To the reader: each result here is what a machine-learned model estimates the named functional would give, not a calculation or measurement. Some random noise has been added.

Property: work of separation; system: Cd(0001) in contact with B-terminated aluminium diboride-structured HfB<sub>2</sub>(0001) across an interface containing oxygen impurities at 3.9e14 cm⁻² (remark: not checked against measurements); ML-r²SCAN value: 0.9 J m⁻².
With ML-HSE06, the complex binding energy (neutral defects, energy released on pairing) for the Co–Li complex (Co_Ge–Li_i) in zinc-blende Si0.5Ge0.5 (an ordered alloy) is 1.3 eV.
As for a layer of Nb(110) on a substrate of rock salt-structured TiN(110) with 3/4 ML of chlorine sandwiched between them (remark: this method has passed no lab check, and failed one on pairs that react), the work of separation with ML-r2SCAN+rVV10 comes out at 1.09 J m⁻².
Result for In(101) on ZrO<sub>2</sub>(001) (baddeleyite type) with 13.4 atoms of boron per square nanometre where the two meet (remark: this method failed a lab check: a work of adhesion's change between two substrates), ML-r2SCAN+rVV10 level, work of separation (relaxed, with the impurity staying on whichever surface gives the lower energy): 1.13 J m⁻².
For HfSi<sub>2</sub> on Ge(110) with indium on the Ge sublattice at the interface (remark: an idealized interface), ML-r²SCAN gives the segregation energy (negative when the best interface site is more stable than a site inside the semiconductor) as about -0.8 eV.
The entry for one sulfur atom in an interstitial position at the Ge(001) face beneath a layer of Re (remark: an idealized interface) records the ML-r²SCAN interfacial dopant segregation energy as about -2.5 eV.
For reference, the ML-HSE06 association energy for neutral pair from neutral constituents (positive = bound) for an arsenic–platinum defect pair (As_O–Ptᵢ) in alpha-quartz silicon(IV) oxide is 5.1 eV.
With exchange and correlation described by ML-r²SCAN, the relaxed interfacial work of separation for an interface holding titanium at an areal density of 9.9 nm^-2 between Pt(111) and β-YF3-structured YF<sub>3</sub>(010) (remark: not checked against measurements) is about 0.89 J m⁻².
The value we adopt for the ML-HSE06 binding energy (positive = bound) for neutral pair from neutral constituents of the boron-sodium pair (B_Si–Naᵢ) in zinc-blende Si₀.₅Ge₀.₅ (ordered alloy structure) is 1.17 eV.
